Q: What does ML-HSE06+D3 give for CsMgAlAs2 [#62]?
A: The estimated energy gap is 1.7 eV.